Machine-learning estimates, not calculations

- ceria (CeO2) [Fm-3m], scandium–nickel complex (Sc(Ce)–Ni(i)): ML-predicted HSE06 binding energy of the complex for neutral pair from neutral constituents (positive = bound) 2.69 eV
- wurtzite GaN [P63mc], arsenic–fluorine complex (As(N)–F(i)): estimated HSE06 binding energy of the complex for neutral pair from neutral constituents (positive = bound) 0.71 eV
- rutile TiO2 [P42/mnm], yttrium–nickel complex (Y(Ti)–Ni(i)): ML-predicted HSE06 binding energy of the complex for (Y(Ti)-Ni(i))′ from Y(Ti)′ + Ni(i)× (positive = bound) 0.14 eV
- zinc blende ZnTe, vacancy–copper complex (Va(Zn)–Cu(i)): ML-HSE06 binding energy of the complex for (Va(Zn)-Cu(i))× from Va(Zn)′ + Cu(i)• (positive = bound) 0.82 eV
- bixbyite Sc2O3 [Ia-3], diffusion of interstitial tin, doubly positive: ML-r2SCAN migration barrier 1.67 eV
- HfZrO4 [Pc], Sr on Hf's site next to Ti on Hf's site, an ordered alloy: estimated HSE06 binding energy of the complex for n-type limit, E_F = E_c (positive = bound) -0.52 eV
- α-quartz SiO2, gallium–strontium complex (Ga(Si)–Sr(Si)): ML-estimated HSE06 binding energy of the complex for (Ga(Si)-Sr(Si))′′′ from Ga(Si)′ + Sr(Si)′′ (positive = bound) -1.79 eV
- diamond-cubic Ge [Fd-3m], C on Ge's site next to Hf on Ge's site: ML-HSE06 binding energy of the complex for n-type limit, E_F = E_c (positive = bound) 0.63 eV
- 4H-SiC [P63mc], beryllium atom occupying a silicon lattice site next to a vanadium atom occupying a silicon lattice site: surrogate HSE06 binding energy of the complex for (Be(Si)-vanadium(Si))′ from Be(Si)′ + vanadium(Si)× (positive = bound) 1.14 eV
- hexagonal BN, arsenic–silicon complex (As(B)–Si(B)): ML-HSE06 (remark: shallow levels aren't counted) double donor level (+2/+1) above E_v 1.47 eV
- beta-Si3N4, tin–titanium complex (Sn(Si)–Ti(Si)): ML-estimated HSE06 binding energy of the complex for (Sn(Si)-Ti(Si))× from Sn(Si)× + Ti(Si)× (positive = bound) -0.02 eV
- alpha-quartz GeO2 [P3121], indium–silicon complex (In(Ge)–Si(O)): surrogate HSE06 (remark: shallow levels aren't counted) double donor level (+2/+1) above E_v 2.18 eV
- monoclinic HfO2, niobium–iron complex (Nb(Hf)–Fe(i)): ML-estimated HSE06 binding energy of the complex for n-type limit, E_F = E_c (positive = bound) 0.18 eV
- alpha-Al2O3 [R-3c], interstitial C next to interstitial O: surrogate HSE06 binding energy of the complex for (C(i)-O(i))• from C(i)• + O(i)× (positive = bound) 1.47 eV
- rock salt MgO, beryllium–sulfur complex (Be(Mg)–S(O)): ML-HSE06 (remark: shallow levels aren't counted) transition level (+2/0) above E_v 0.88 eV
- zinc-blende GaAs [F-43m], F on As's site next to interstitial H: ML-HSE06 binding energy of the complex for E_F = E_v + E_g/2 (positive = bound) 1.8 eV
- cubic In2O3, boron–molybdenum complex (B(In)–Mo(In)): estimated HSE06 binding energy of the complex for neutral pair from neutral constituents (positive = bound) 0.33 eV
- cubic diamond (C), tellurium–hydrogen complex (Te(C)–H(i)): ML-predicted HSE06 (remark: shallow levels aren't counted) acceptor level (0/-1) above E_v 4.9 eV
- β-Ga2O3 [C2/m], Ti on Ga's site next to W on Ga's site: ML-predicted HSE06 binding energy of the complex for (Ti(Ga)-W(Ga))•• from Ti(Ga)• + W(Ga)• (positive = bound) -0.34 eV
- Si-I, platinum–copper complex (Pt(Si)–Cu(i)): ML-predicted HSE06 binding energy of the complex for E_F = E_v + E_g/2 (positive = bound) 0.58 eV
- wurtzite AlN, barium–vacancy complex (Ba(Al)–Va(Al)): surrogate HSE06 binding energy of the complex for p-type limit, E_F = E_v (positive = bound) 2.4 eV
- monoclinic ZrO2 [P21/c], Re on Zr's site next to Zn on Zr's site: surrogate HSE06 binding energy of the complex for (Re(Zr)-Zn(Zr))••• from Re(Zr)••• + Zn(Zr)× (positive = bound) 0.43 eV
- zircon-type ZrSiO4 [I41/amd], diffusion of interstitial selenium, net charge 0: surrogate HSE06 migration barrier 0.35 eV
- cuprite Cu2O [Pn-3m], diffusion of interstitial silicon, doubly positive: ML-estimated HSE06 migration barrier 0.83 eV